Predictions of a model fitted to DFT.

Crystal & Theory & Electron barrier [eV] \\
\hline
NiAl (110)/InTaO$_4$ (010) (wolframite type) stack & ML-r²SCAN+rVV10 with HSE06 band edges & 1.5 \\
Bi(0001) on LaScO3(010) (orthorhombic perovskite structure) & ML-r²SCAN+rVV10 with HSE06 band edges & 2.9 \\
Pt (111)/La-terminated La$_2$SiO$_5$ (010) (X1 oxyorthosilicate type) stack & ML-r²SCAN+rVV10 with HSE06 band edges & 3.4 \\
Ta(110) on Sr-ended SrSnO3(010) (orthorhombic perovskite structure) & ML-r²SCAN+rVV10 with HSE06 band edges & -0.3 \\
NiAl (110)/TiO$_2$ (100) (rutile structure) stack & ML-r²SCAN+rVV10 with HSE06 band edges & 0.3 \\
Sn (100)/WO$_3$ ($\bar{1}$01) (monoclinic tungsten trioxide type) stack & ML-r²SCAN+rVV10 with HSE06 band edges & 0.0 \\
CuAu (101)/La$_2$O$_3$ (0001) (A-type sesquioxide type) stack & ML-r²SCAN+rVV10 with HSE06 band edges & 2.7 \\
Pb(111) on Sr-ended SrHfO3(010) (orthorhombic perovskite structure) & ML-r²SCAN+rVV10 with HSE06 band edges & 2.8 \\
Ga (010)/HfO$_2$ (110) (polar orthorhombic hafnia structure) stack & ML-r²SCAN+rVV10 with HSE06 band edges & 2.3 \\
Rh (001)/Sr-terminated SrSnO$_3$ (010) (orthorhombic perovskite type) stack & ML-r²SCAN+rVV10 with HSE06 band edges & 0.6 \\
Re(0001) on YAlO3(001) (orthorhombic perovskite structure) & ML-r²SCAN+rVV10 with HSE06 band edges & 3.3 \\
In (101)/InTaO$_4$ ($\bar{1}$11) (wolframite type) stack & ML-r²SCAN+rVV10 with HSE06 band edges & 1.8 \\